Surrogate-model predictions

Task: estimate the ML-estimated HSE06 result for interstitial vanadium neighboring interstitial N in monoclinic hafnium oxide.
Answer: binding energy (positive if they attract) (N_i(+3) + vanadium_i(+3) → N_i–vanadium_i(+6)) -1.52 eV

Task: estimate the ML-predicted HSE06 result for P on O's site next to W on Ce's site in ceria (CeO2) (space group Fm-3m) (remark: shallow levels aren't counted).
Answer: transition level below conduction band (+5/+3) 1.88 eV

Task: estimate the ML-estimated HSE06 result for interstitial H neighboring a Mn substitutional in carbon (C) (space group #227) (remark: shallow levels aren't counted).
Answer: transition level above valence band (+2/+1) 0.87 eV

Q: What does ML-estimated HSE06 give for a Mg-for-Sn substitution neighboring a Ga-for-Sn substitution in rutile tin dioxide?
A: The binding energy (positive if they attract) (Fermi level at the conduction band's bottom) is -0.73 eV.

Q: What does ML-predicted HSE06 give for Fe on B's site next to In on B's site in h-BN (space group P63/mmc) (remark: shallow levels aren't counted)?
A: The transition level below conduction band (0/-1) is 2.29 eV.

Task: estimate the ML-predicted HSE06 result for Al on Cd's site next to interstitial Cr in zinc-blende CdTe (space group F-43m) (remark: shallow levels aren't counted).
Answer: transition level above valence band (+2/+1) 0.59 eV

Q: What does ML-estimated HSE06 give for a Ta-for-In substitution neighboring an Al-for-In substitution in CuAu-type As2GaIn (ordered alloy)?
A: The binding energy (positive if they attract) (Fermi level at mid-gap) is -0.08 eV.

Q: What does surrogate HSE06 give for a Sr-for-Zr substitution neighboring a Re-for-Zr substitution in monoclinic zirconia?
A: The binding energy (positive if they attract) (between neutral defects) is 4.95 eV.